Surrogate-model predictions

With ML-predicted HSE06, we obtain for the Sn_Si–Ga_Si center in alpha-quartz silicon dioxide (space group #154) (remark: shallow levels aren't counted) a transition level above valence band (-1/-2) of 7.29 eV. Calculations on the O_i–Mg_C center in C (carbon) (space group #227) with ML-predicted HSE06 yield a binding energy (positive if they attract) (Fermi level at mid-gap) of 3.45 eV. With ML-HSE06, we obtain for N on O's site next to Si on O's site in rutile SnO2 (space group P42/mnm) (remark: shallow levels aren't counted) a transition level above valence band (+3/+1) of 2.08 eV. Calculations on the Ni_i–Pt_Si center in Si (silicon) with ML-predicted HSE06 (remark: shallow levels aren't counted) yield a transition level above valence band (0/-1) of 0.82 eV. With ML-r²SCAN, we obtain for diffusion of the Sc_Zn-Va_Zn complex in ZnSe (zinc(II) selenide) (singly negative) a migration barrier of 1.47 eV. Calculations on carbon diffusing interstitially in ZrO2 (zirconium dioxide) (space group #137) (tetragonal, net charge +4) with surrogate r²SCAN yield a migration barrier of 1.45 eV. Calculations on the H_i–Ta_Zn center in ZnO (zinc(II) oxide) with surrogate HSE06 (remark: shallow levels aren't counted) yield a transition level below conduction band (+4/+3) of 1.06 eV. With ML-HSE06, we obtain for Ni on Al's site next to interstitial Na in alpha-Al2O3 (space group R-3c) a binding energy (positive if they attract) (Ni_Al(-1) + Na_i(+1) → Ni_Al–Na_i(0)) of 0.78 eV. With ML-estimated HSE06, we obtain for the Ni_i–C_N center in AlN (aluminum nitride) a binding energy (positive if they attract) (C_N(-1) + Ni_i(0) → C_N–Ni_i(-1)) of 0.48 eV. Calculations on the Y_Mo–P_Mo center in molybdenite (molybdenum disulphide) (space group #194) with estimated HSE06 (remark: shallow levels aren't counted) yield a transition level above valence band (-1/-2) of 0.64 eV. Calculations on Li on Hf's site next to Y on Hf's site in monoclinic HfO2 (space group P21/c) with ML-HSE06 (remark: shallow levels aren't counted) yield a transition level above valence band (-2/-4) of 2.13 eV. With surrogate HSE06, we obtain for the H_i–Al_Cu center in cuprite copper(I) oxide (remark: shallow levels aren't counted) a transition level above valence band (+2/+1) of 0.08 eV. With ML-predicted HSE06, we obtain for the Nb_Al–Li_Al center in AlAs (aluminum arsenide) a binding energy (positive if they attract) (Li_Al(-1) + Nb_Al(+2) → Li_Al–Nb_Al(+1)) of 0.85 eV. Calculations on the O_i–Si_Ga center in InGaZnO4 (IGZO) (space group #10) (atomically ordered alloy) with ML-HSE06 (remark: shallow levels aren't counted) yield a transition level above valence band (+2/+1) of 0.08 eV. Calculations on the H_i–Sc_Ge center in zinc-blende SiGe (atomically ordered alloy) with surrogate HSE06 yield a binding energy (positive if they attract) (Sc_Ge(-1) + H_i(-1) → Sc_Ge–H_i(-2)) of -0.09 eV. Calculations on diffusion of the Si_N-Va_N complex in TaN (tantalum mononitride) (space group #187) (WC-type) with ML-r²SCAN yield a migration barrier of 4.99 eV. With ML-estimated HSE06, we obtain for the Si_N–La_Si center in β-silicon nitride a binding energy (positive if they attract) (Fermi level at mid-gap) of 1.16 eV. Calculations on Zr on Y's site next to interstitial Fe in cubic Y2O3 (space group Ia-3) with surrogate HSE06 (remark: shallow levels aren't counted) yield a transition level above valence band (+2/+1) of 3.42 eV. Calculations on the Cl_i–N_O center in rutile titania with estimated HSE06 (remark: shallow levels aren't counted) yield a transition level above valence band (+6/+5) of 1.49 eV. Calculations on the F_i–N_Si center in 4H-silicon carbide with ML-HSE06 yield a binding energy (positive if they attract) (N_Si(+1) + F_i(+1) → N_Si–F_i(+2)) of 0.79 eV. Calculations on In on Ge's site next to Te on Ge's site in diamond-cubic Ge (space group Fd-3m) with estimated HSE06 yield a binding energy (positive if they attract) (between neutral defects) of 1.63 eV. With surrogate HSE06, we obtain for a vacancy of In next to interstitial vanadium (V, which isn't a vacancy) in bixbyite In2O3 (space group Ia-3) a binding energy (positive if they attract) (v_In(0) + vanadium_i(+3) → v_In–vanadium_i(+3)) of 2.03 eV. With ML-predicted HSE06, we obtain for the N_i–F_i center in β-gallium(III) oxide (space group #12) (remark: shallow levels aren't counted) a transition level below conduction band (0/-1) of 1.12 eV. With estimated r²SCAN, we obtain for iron diffusing interstitially in GeO2 (germania) (space group #136) (rutile, triply positive) a migration barrier of 0.94 eV. Calculations on the Cr_i–B_Zr center in HfZrO4 (HZO) (space group #7) (atomically ordered alloy) with ML-predicted HSE06 (remark: shallow levels aren't counted) yield a transition level above valence band (+1/0) of 3.29 eV. Calculations on Cd on In's site next to I on P's site in zinc-blende InP (space group F-43m) with ML-predicted HSE06 yield a binding energy (positive if they attract) (between neutral defects) of 1.99 eV. Calculations on the H_i–Ta_B center in h-boron nitride (space group #194) with ML-predicted HSE06 yield a binding energy (positive if they attract) (Ta_B(+2) + H_i(+1) → Ta_B–H_i(+3)) of -0.82 eV. With surrogate HSE06, we obtain for the Co_i–Sn_Ga center in GaN (gallium(III) nitride) a binding energy (positive if they attract) (Sn_Ga(+1) + Co_i(+1) + e⁻ → Sn_Ga–Co_i(+1)) of -0.33 eV. Calculations on zinc diffusing interstitially in ZrSiO4 (zirconium orthosilicate) (space group #141) (zircon-type, net charge 0) with estimated r²SCAN yield a migration barrier of 0.34 eV. Calculations on Na on Si's site next to interstitial F in HfSiO4 (space group I41/amd) with surrogate HSE06 (remark: shallow levels aren't counted) yield a transition level above valence band (-1/-2) of 2.02 eV. Calculations on Cu on Ca's site next to interstitial F in CaF2 (space group Fm-3m) with surrogate HSE06 yield a binding energy (positive if they attract) (between neutral defects) of 1.03 eV. With ML-r²SCAN, we obtain for diffusion of the Cr_Co-Va_Co complex in Co (cobalt) (space group #194) (hcp) a migration barrier of 0.76 eV.